Surrogate-model predictions

rock-salt MgO, Ga on Mg's site next to La on Mg's site; surrogate HSE06; energy gain upon Ga_Mg(+1) + La_Mg(+1) → Ga_Mg–La_Mg(+2) -0.31 eV
silicon, Co_i defect and the N-on-Si substitution side by side; ML-predicted HSE06; stabilization energy of the pair in N_Si(-1) + Co_i(+1) → N_Si–Co_i(0) 1.57 eV
α-quartz SiO2, first-neighbour pair formed by substitutional C on the O site and one P atom in place of a host O atom; ML-HSE06; complex binding energy, C_O(0) + P_O(-1) → C_O–P_O(-1) 2.2 eV
wurtzite GaN, Br_N-O_N pair; surrogate HSE06; pair binding energy at total charge +3 -0.77 eV
rhombohedral LaAlO3 in R-3c, Cl interstitial adjacent to the Hf-on-Al substitution; ML-predicted HSE06; complex binding energy with E_F at the conduction band's bottom 0.57 eV
β-Si3N4, substitutional gallium on the nitrogen sublattice beside carbon replacing a nitrogen atom; ML-estimated HSE06; binding energy (positive if they attract) (C_N(+1) + Ga_N(+1) → C_N–Ga_N(+2)) 1.47 eV
diamond-cubic Ge in Fd-3m, substitutional P on the Ge site directly beside a single Ni interstitial; ML-HSE06; binding energy associated with P_Ge(+1) + Ni_i(0) → P_Ge–Ni_i(+1) 0.02 eV
wurtzite ZnO, Hf_Zn substitutional defect and a single Li atom replacing Zn on neighbouring sites; surrogate HSE06; binding energy of the +1 complex 1.11 eV
InGaZnO4 in P2/m, Mn_In-H_i pair, an ordered alloy; ML-HSE06; pair binding energy at total charge +2 -0.23 eV
beta-Ga2O3 in C2/m, nearest-neighbor pair of Zn substituting for Ga and a Br_O substitution; ML-estimated HSE06; binding energy of the neutral pair 4.1 eV
rutile GeO2, nearest-neighbor pair of Sn replacing a Ge atom and Mg on the Ge site; ML-estimated HSE06; binding energy associated with Mg_Ge(+1) + Sn_Ge(0) → Mg_Ge–Sn_Ge(+1) 0.19 eV
In0.5Ga0.5As, with In and Ga in alternate (001) planes (the real alloy is mostly random), Nb_Ga-Zn_Ga complex; ML-estimated HSE06; binding energy of the complex formed via Nb_Ga(+2) + Zn_Ga(-1) → Nb_Ga–Zn_Ga(+1) 0.55 eV
rutile SnO2 in P42/mnm, nearest-neighbor pair of a F atom at an interstitial site and substitutional B on the Sn sublattice; ML-estimated HSE06; complex binding energy for total charge 0 1.4 eV
bulk 2H-MoS2, complex of As at a site normally held by Mo and F at a site normally held by S at nearest-neighbour separation; surrogate HSE06; Fermi-level-dependent binding energy at mid-gap 0.96 eV
α-Al2O3, P_O-Mn_i pair; ML-estimated HSE06; binding energy (positive if they attract) (P_O(+3) + Mn_i(+2) → P_O–Mn_i(+5)) -0.76 eV
hexagonal La2O3, S_O-Si_La pair; surrogate HSE06; binding energy (attraction positive) for S_O(+6) + Si_La(+1) → S_O–Si_La(+7) 1.19 eV
HfZrO4 in Pc, substitutional Sr on the Hf site immediately neighbouring Re on the Zr sublattice, an ordered alloy; estimated HSE06; energy lowering upon pairing, Re_Zr(+3) + Sr_Hf(-1) → Re_Zr–Sr_Hf(+2) 0.79 eV
antiferrodistortive SrTiO3, complex of yttrium at a titanium site and a cobalt atom at an interstitial site; ML-predicted HSE06; binding energy at E_F = mid-gap 0.1 eV
zinc-blende ZnS in F-43m, C on S's site next to interstitial C; surrogate HSE06; fixed-charge binding energy (q = +2) 2.84 eV
m-ZrO2, interstitial Li atom paired with one La atom in place of a host Zr atom at nearest-neighbour distance; estimated HSE06; energy released by the reaction La_Zr(+1) + Li_i(+1) → La_Zr–Li_i(+2) 0.12 eV
wurtzite BeO in P63mc, Y atom occupying a Be site next to a V_O vacancy; ML-HSE06; binding energy for Y_Be(+1) + v_O(+1) → Y_Be–v_O(+2) 1.33 eV
4H-SiC, nearest-neighbor pair of substitutional titanium on the silicon sublattice and a bismuth atom occupying a silicon site; ML-predicted HSE06; neutral binding energy 0.29 eV
wurtzite AlN, Ca at a site normally held by Al with Fe at an interstitial site as its nearest neighbour; surrogate HSE06; energy lowering upon pairing, Ca_Al(-1) + Fe_i(+1) → Ca_Al–Fe_i(0) 0.91 eV
bulk hexagonal BN, first-neighbour pair formed by K on the B sublattice and substitutional N on the B site; surrogate HSE06; neutral binding energy 3.3 eV
sinoite (Si2N2O), nearest-neighbor pair of iodine at a nitrogen site and substitutional aluminum on the silicon sublattice; ML-estimated HSE06; binding energy associated with Al_Si(-1) + I_N(0) → Al_Si–I_N(-1) 0.51 eV
zinc-blende InP, V_In defect in the first coordination shell of B substituting for In; ML-HSE06; binding energy of the neutral pair 0.16 eV
fluorite CeO2, As on O's site next to Se on O's site; ML-HSE06; energy released by the reaction As_O(-1) + Se_O(0) → As_O–Se_O(-1) 0.47 eV
polar orthorhombic HfO2 in Pca21, Lu on Hf's site next to Si on Hf's site; ML-predicted HSE06; binding energy of the neutral pair 0.79 eV
hafnon, HfSiO4, 1NN complex of Be at a site normally held by Si with substitutional Mn on the Hf site; estimated HSE06; reaction energy gain for Be_Si(-1) + Mn_Hf(0) → Be_Si–Mn_Hf(-1) 1.01 eV
zinc-blende AlAs in F-43m, V_Al-V_Al complex; surrogate HSE06; energy gain upon v_Al(0) + v_Al(+1) → v_Al–v_Al(+1) 0.98 eV
zinc-blende GaAs in F-43m, Re_Ga substitution paired with zinc at a gallium site; estimated HSE06; binding energy (positive if they attract) (Re_Ga(+2) + Zn_Ga(-1) → Re_Ga–Zn_Ga(+1)) 0.54 eV
bulk 2H-WS2, gallium on the sulfur site paired with a H_i interstitial; ML-estimated HSE06; stabilization energy of the pair in Ga_S(-1) + H_i(0) → Ga_S–H_i(-1) 1.66 eV